Surrogate-model predictions

compound & system & method & remark & transition level above valence band (+2/+1) [eV] \\
\hline
monoclinic HfO2 & interstitial C next to interstitial Cr & ML-HSE06 & shallow levels aren't counted & 2.74 \\